A fitted model's guesses for known or invented materials (not first-principles results).

ML-r2SCAN+U and HSE06 gives GaScZr2Sb2S12 (R-3) an ion-clamped dielectric constant of 7.47.
ML-hybrid DFT (HSE06) predicts that calcium lead selenide (CaPb3Se4) (C2) has an ion-clamped dielectric constant of 11.9.